crystal; space group; system; functional; remark; result
Li4ZnRu2; No. 166; -; ML-r2SCAN, quasi-harmonic to first order; -; direction-averaged linear expansion coefficient αL(300 K) computed with the r2SCAN functional 22.9 ×10⁻⁶ K⁻¹
Cs4TbNd2GdTe8; No. 14; antisite terbium on the neodymium sublattice (Tb_Nd), at the chemical potential limit most favorable to the defect; ML-r2SCAN+rVV10 with HSE06 band edges; further charges may be stable; defect formation enthalpy with the Fermi energy at midgap -0.07 eV
amorphous Ba47Cu32N21; -; -; ML-r²SCAN; a learned potential made the glass; density 5.13 g/cc
amorphous (La2O3)0.302(Sc2O3)0.276(Y2O3)0.147(ZrO2)0.276; -; -; ML-r2SCAN with HSE06's shift; "a learned potential made the glass; this method failed a lab check"; estimated Tauc gap 5.25 eV
TiPt2Ag; No. 225; (331) face; ML-r²SCAN; -; WF 4.55 eV
CaMg7Fe16Si8As32; I-42m; (110) surface; ML-r²SCAN; -; surface energy per unit area 0.82 J/m^2
amorphous Si0.64Mg0.36O0.549N0.727; -; -; ML-r2SCAN+rVV10; a learned potential made the glass; tensile modulus 164 GPa
monolayer h-BN on 1T-TaS2; -; -; ML-r2SCAN+rVV10; -; ideal work of separation (unrelaxed) 0.28 J/m^2
Ru; No. 194; dilute Ag solute; ML-r²SCAN; -; solution energy relative to the elemental solute 2.03 eV
amorphous Fe70W3B27; -; -; ML-r²SCAN; "a learned potential made the glass; the modulus is about 15% above a fully relaxed glass's"; tensile modulus 197 GPa
Ni3O(OH)4; No. 62; -; ML-HSE06; -; electronic contribution to the dielectric constant 3.40
Fm-3m KCl(100) on P-3m1 CaZn2P2(0001); -; -; ML-r2SCAN+rVV10 with HSE06 band edges; -; VBM of KCl relative to CaZn2P2 -3.77 eV
ZrSi6NiTe8Se5; No. 47; -; ML-HSE06; -; estimated Eg 0.49 eV
amorphous Sr0.39La0.31Si0.3O0.728N0.485; -; -; ML-r²SCAN; a learned potential made the glass; per-atom formation energy -2.38 eV/atom
Ga2(SeO3)2(SeO4); No. 15; fluorine substitutional on oxygen (F_O); an ML model of the study of a defect (r2SCAN, against HSE06's band edges, with one trapped carrier's self-interaction removed); further charges may be stable; mid-gap defect formation energy in the most favourable chemical-potential limit 1.08 eV
Ge2SbAs3; Pmc21; -; ML-r2SCAN+rVV10; -; formation enthalpy -0.01 eV/atom